- Ga0.625Al0.375As/In0.125Al0.625Ga0.25P heterojunction, pseudomorphic on GaP0.375Sb0.625(001): ML-HSE06 + SOC (remark: this method failed a lab check) conduction band offset ΔE_c (positive if lower in Al0.375Ga0.625As) -0.17 eV
- amorphous Ho0.6Al0.4O1.5 on SiGe3: ML-r²SCAN with hybrid band edges (remark: a learned potential made the glass; this method failed a lab check; 4f levels left out) conduction-band offset ΔE_c (Ho0.6Al0.4O1.5 relative to SiGe3) 2.50 eV
- Pt3Co/a-Al2O3 stack, with 2 interfacial O atoms per nm²: ML-r2SCAN (remark: a learned potential made the glass) rigid work of separation 1.61 J m-2
- VCu3 (C2/m, #12), neutral v_{Cu}, copper chemical potential at its upper limit: ML-r²SCAN+rVV10 formation energy E_f 1.32 eV